Estimates, from a fitted model

Columns: ML-estimated band gap [eV]; ML-estimated volume per atom [Å³]
CuV2Se2.38As1.62, 0.31 17.44
Mg0.44Cu0.56GeN2, 2.2 11.50
Li6MgMo3O25Se4, 3.7 13.25
GaAs0.97N0.03 (space group F-43m, No. 216), 1.2 22.3
Co0.3Rh0.7Si3P3, 1.6 16.13
Ba2P6.3N0.7Br, 1.9 25.2
Sr0.01Ti0.99O2 (space group I41/amd), 3.2 11.36
ZnSi0.25Ge0.75P2, 1.9 19.78
K2Mo2.4W0.6Te3O16, 3.3 15.02
Cs4Li2O10Pb3Te, 2.7 19.12
DyEuS3, 1.6 22.8
B4MgS7, 3.7 15.88
S0.5Te0.5, 1.4 27.7
ErLa7S12, 2.4 24.6
Sn0.5In0.5S, 1.2 23.6
Zn0.19Sn0.81Te, 0.38 30.8